Learned estimates of DFT results (not first-principles results)

Calculations on a film of Pd (001) on NiSi2 (111) with ML-r2SCAN+rVV10 (remark: this method failed a lab check) yield an ideal work of separation of 4.15 J/m^2.
Calculations on W(110) on Hf-ended SrHfO3(101) (orthorhombic perovskite structure) with ML-r2SCAN+rVV10 (remark: this method failed a lab check) yield an ideal work of separation of 1.88 J/m^2.
With ML-r2SCAN+rVV10, we obtain for a film of RuAl (110) on W2C (111) (remark: this method failed a lab check) an ideal work of separation of 3.81 J/m^2.
Calculations on a film of Ni (001) on LiYF4 (101) with ML-r2SCAN+rVV10 (remark: this method failed a lab check) yield an ideal work of separation of 0.63 J/m^2.
Calculations on a film of Y (0001) on PdCoO2 (01−11) with ML-r2SCAN+rVV10 (remark: this method failed a lab check) yield an ideal work of separation of 4.89 J/m^2.
Calculations on In(101) on LiYF4(112) (scheelite structure) with ML-r2SCAN+rVV10 (remark: this method failed a lab check) yield an ideal work of separation of 0.28 J/m^2.
With ML-r2SCAN+rVV10, we obtain for a film of Fe (110) on TaSi2 (11−21) (remark: this method failed a lab check) an ideal work of separation of 4.23 J/m^2.
Calculations on Ir(111) on MgB2(10−11) (aluminium diboride structure) with ML-r2SCAN+rVV10 (remark: this method failed a lab check) yield an ideal work of separation of 3.98 J/m^2.